Within ML-r2SCAN+U, orthorhombic CrAgF4 (Cmmm) is found to have a separation of the two highest valence bands in the VBM spin channel of 0.22 eV.
Within ML-r2SCAN+U, monoclinic NiCu2As2O8 (P21/c) is found to have a separation of the two highest valence bands in the VBM spin channel of 0.00 eV.
orthorhombic NiRaF4 (Cmc21) was studied in ML-r²SCAN, where its separation of the two highest valence bands in the VBM spin channel equals 0.00 eV.
Within ML-r2SCAN+U, Co2Ni2Sn3PdO12 (P2/c) is found to have a separation of the two highest valence bands in the VBM spin channel of 0.00 eV.
Ni3AlO6 (P1) was studied in ML-r2SCAN+U, where its separation of the two highest valence bands in the VBM spin channel equals 0.16 eV.
Within ML-r2SCAN+U+rVV10, TlPbCeBr6 (P-31c) is found to have a separation of the two highest valence bands in the VBM spin channel of 0.00 eV.
Within ML-r2SCAN+U, Sb2NiMnO6 (R-3) is found to have a separation of the two highest valence bands in the VBM spin channel of 0.02 eV.
orthorhombic PuKCs2O5 (Immm) was studied in ML-r²SCAN, where its separation of the two highest valence bands in the VBM spin channel equals 0.04 eV.
Within ML-r2SCAN+U, Mn5O6 (P-1) is found to have a separation of the two highest valence bands in the VBM spin channel of 0.06 eV.
C17H14CuOs2O4 (P-1) was studied in ML-r2SCAN+rVV10, where its separation of the two highest valence bands in the VBM spin channel equals 0.06 eV.
K2EuWO4(VO4) (Ibca) was studied in ML-r²SCAN, where its separation of the two highest valence bands in the VBM spin channel equals 0.00 eV.
Within ML-r2SCAN+U+rVV10, CrF2I (C2/m) is found to have a separation of the two highest valence bands in the VBM spin channel of 0.31 eV.
PbCu4(SeO3)4Cl2 (C2/c) was studied in ML-r²SCAN, where its separation of the two highest valence bands in the VBM spin channel equals 0.00 eV.
tetragonal CoLuCsSe3 (I-4m2) was studied in ML-r2SCAN+U, where its separation of the two highest valence bands in the VBM spin channel equals 0.13 eV.
Within ML-r2SCAN+U, pyrochlore Mn2Sc2O7 is found to have a separation of the two highest valence bands in the VBM spin channel of 0.00 eV.
Cs3FeI5 (I4/mcm) was studied in ML-r2SCAN+U+rVV10, where its separation of the two highest valence bands in the VBM spin channel equals 0.00 eV.
triclinic Mn2RbO4 (P-1) was studied in ML-r2SCAN+U, where its separation of the two highest valence bands in the VBM spin channel equals 0.79 eV.
Within ML-r²SCAN, Fr3ReF6 (Fm-3m) is found to have a separation of the two highest valence bands in the VBM spin channel of 0.01 eV.
NiNbO4 (P2/c) was studied in ML-r2SCAN+U, where its separation of the two highest valence bands in the VBM spin channel equals 0.09 eV.
Within ML-r2SCAN+U, triclinic Nb2NiTe2O10 (P-1) is found to have a separation of the two highest valence bands in the VBM spin channel of 0.06 eV.
Within ML-r2SCAN+rVV10, monoclinic HgCrO6 (C2) is found to have a separation of the two highest valence bands in the VBM spin channel of 0.11 eV.
orthorhombic Cu2Rb3O5 (Cmcm) was studied in ML-r²SCAN, where its separation of the two highest valence bands in the VBM spin channel equals 0.00 eV.
hexagonal GdLaH2Br4 (P-6m2) was studied in ML-r2SCAN+rVV10, where its separation of the two highest valence bands in the VBM spin channel equals 0.14 eV.